# Learned estimates of DFT results for possibly hypothetical materials

With ML-HSE06, we obtain for barium palladium titanium oxide (Ba2PdTiO5) in P4/mmm, no. 123 a predicted band gap of 2.20 eV.

Calculations on the (001) surface of Sb2Se5 in P-1 with ML-r²SCAN yield a valence band maximum below the vacuum level of 5.48 eV.

With ML-r²SCAN+rVV10, we obtain for Sn–Ga–Sb metallic glass (55 at.% Sn, 20 at.% Ga and 25 at.% Sb) (remark: a learned potential made the glass) an E-modulus of 46.4 GPa.

With ML-r²SCAN, we obtain for thorium vanadium oxide (ThV4O12) in I41/acd, no. 142 an effective mass of electrons of 4.5 mₑ.

Calculations on amorphous Mo70Rh30 with ML-r²SCAN (remark: a learned potential made the glass) yield a mass density ρm of 10.35 g cm⁻³.

Calculations on TeSe3O9 in Cc, no. 9 with ML-r²SCAN yield an electronic part of the relative permittivity (εel) of 3.86.

Calculations on the (310) surface of CaSiO3 in C2/c with ML-r²SCAN+rVV10 yield a surface energy of 1.04 J/m².

With an ML model of the study of adsorption in HSE06+D4 (starting from r²SCAN's structures), we obtain for the (20-1) surface of La3RuGe3 in C2/m a HSE06-D4 Ead of O of -1.72 eV.